Estimates from a network trained on simulations for possibly hypothetical materials (not first-principles results):

a PtTe₂ contact to 1L-HfS₂ was studied in ML-r²SCAN+rVV10, where its energy per unit area to separate the interface into unrelaxed slabs equals 0.27 J m-2.